Rough figures, taken from calculations and perturbed at random.

Approximate r2SCAN 3D migration barrier for Ta migration by the vacancy mechanism in Mo (Im-3m, bcc, on Mo's site, paired with a vacancy of Mo): about 1.72 eV.
The approximate HSE06 value of the charge-state transition level (−/0) referenced to the VBM for O on S's site next to a vacancy of S in 2H-MoS2 (P63/mmc) is about 1.46 eV.
The table lists the approximate r2SCAN+rVV10 work per unit area to separate the interface into two free surfaces for R3m GeTe(11-20) on Fm-3m RbH(110) as about 0.86 J/m2.
If you need the energy on the substitutional site in the first atomic layer of Si relative to the main interface site for selenium occupying Ge or Si lattice sites at the interface of germanium on (111)-oriented silicon (areal density 1.95 × 10¹⁴ cm⁻²), approximate r2SCAN gives 0.02 eV.
Our approximate PBE0 estimate of the charge-state transition level (2−/0) referenced to the VBM for the Zr_Hf–O_i complex in o-HfO2 (Pca21) is about 2.72 eV.
For the F_C–Ge_Si complex in 4H-SiC, approximate r2SCAN gives the ΔE relative to the closest pair (lowest found, q = +3, d = 3.61 Å) as about 0.16 eV.
The association energy (positive means attraction) for neutral pair from neutral constituents that approximate HSE06 assigns to Al on Ga's site next to Cl on O's site in beta-Ga2O3 (C2/m) is about -0.31 eV.
The substitutional impurity energy in the bulk of the silicon, referenced to the principal interfacial site that approximate r2SCAN assigns to Sb in place of Ge or Si at the interface of Ge on Si(001) (1.69×10¹⁴ per cm²) is 0.0 eV.
Our approximate PBE0 estimate of the charge-state transition level (+/2+) referenced to the VBM for the Mg_Sc–Mg_Sc complex in cubic Sc2O3 (remark: the host may rearrange around Mg_Sc–Mg_Sc(+2); the host may rearrange around Mg_Sc–Mg_Sc(+1)) is about 1.45 eV.
Estimated association energy (positive means attraction) for EF = Ev + Eg/2 for the Fe_Ga–In_Ga complex in GaN (approximate HSE06): -0.16 eV.
For the point defect Y_Hf in monoclinic HfO2 (P21/c) (remark: the host may rearrange around Y_Hf(+1)), the charge-state transition level (0/+) referenced to the VBM at the approximate PBE0 level of theory is about 0.76 eV.
The entry for Ga substituting for Si in atomic plane 5 of the interface between amorphous Ti0.33(Si,Ge)0.67 and Si0.5Ge0.5 (site 1, coordinated by 1 Ge and 3 Si, sample 4) records the approximate r2SCAN (VASP, unrelaxed, k points: 4) change in electron Schottky barrier height as 0.80 eV.
